Task: estimate the ML-hybrid DFT (HSE06) result for BiCr4CsO16RbSb (space group P2/c, #13).
Answer: predicted band gap 2.94 eV

Task: estimate the ML-hybrid DFT (HSE06) result for AgAsEr (space group F-43m, #216) (remark: 4f levels left out).
Answer: predicted band gap 0.00 eV

Q: What does ML-DD-RSH-CAM with spin-orbit coupling give for C15H11ClO (space group P-1, #2)?
A: The predicted band gap is 4.70 eV.

Q: What does ML-hybrid DFT (HSE06) give for AmCoFrS3 (space group Cmcm, #63)?
A: The predicted band gap is 0.66 eV.

Q: What does ML-hybrid DFT (HSE06) give for Sr3Li8MnO8F4 (space group Pmmn)?
A: The predicted band gap is 1.87 eV.

Q: What does ML-hybrid DFT (HSE06) give for S5Sb2Si (space group Cc, #9)?
A: The predicted band gap is 2.52 eV.

Task: estimate the ML-hybrid DFT (HSE06) result for C6N5Sb5 (space group Cc, #9).
Answer: predicted band gap 1.33 eV

Task: estimate the ML-G0W0 with spin-orbit coupling result for Be3Cd2MgS3Se3 (space group P21, #4).
Answer: predicted band gap 4.02 eV

Q: What does ML-hybrid DFT (HSE06) give for ErLi2O16TmW4 (space group I-42d, #122) (remark: 4f levels left out)?
A: The predicted band gap is 5.59 eV.

Task: estimate the ML-hybrid DFT (HSE06) result for Bi2HgKMn3O12 (space group Cm, #8).
Answer: predicted band gap 1.93 eV

Task: estimate the ML-hybrid DFT (HSE06) result for Ga2O3Ta (space group Cmcm, #63).
Answer: predicted band gap 0.00 eV

Q: What does ML-hybrid DFT (HSE06) give for AgBiSeTe (space group Pnma, #62)?
A: The predicted band gap is 1.14 eV.

Task: estimate the ML-hybrid DFT (HSE06) result for Ca2GaLaSe5 (space group P4/mbm, #127).
Answer: predicted band gap 1.67 eV

Q: What does ML-hybrid DFT (HSE06) give for Ca8P2Te5 (space group P21/c, #14)?
A: The predicted band gap is 2.09 eV.

Q: What does ML-hybrid DFT (HSE06) give for Ba3Zr2Te7 (space group I4/mmm)?
A: The predicted band gap is 0.00 eV.

Task: estimate the ML-hybrid DFT (HSE06) result for C7H11O15S2Sc3 (space group P-1, #2).
Answer: predicted band gap 5.21 eV

Task: estimate the ML-hybrid DFT (HSE06) result for N2NbY (space group R-3m, #166).
Answer: predicted band gap 0.00 eV

Task: estimate the ML-hybrid DFT (HSE06) result for FrO4SrV (space group P-1, #2).
Answer: predicted band gap 5.39 eV

Task: estimate the ML-hybrid DFT (HSE06) result for strontium tungstate (SrWO4) (space group I41/amd, #141).
Answer: predicted band gap 6.24 eV

Q: What does ML-hybrid DFT (HSE06) give for IrLa2RhRu2 (space group Pmc21, #26)?
A: The predicted band gap is 0.00 eV.

Q: What does ML-hybrid DFT (HSE06) give for AgAl2LiSe4 (space group I-4, #82)?
A: The predicted band gap is 3.14 eV.

Task: estimate the ML-hybrid DFT (HSE06) result for Ba6Br6Cl3Cs7S12Sn4 (space group P21/m, #11).
Answer: predicted band gap 2.98 eV

Task: estimate the ML-G0W0 with spin-orbit coupling result for CaCl8Sn3 (space group R-3m, #166).
Answer: predicted band gap 4.27 eV

Task: estimate the ML-HSE06+D3 result for ordered Bi2Se0.75S2.25 (space group P-1, #2).
Answer: predicted band gap 1.38 eV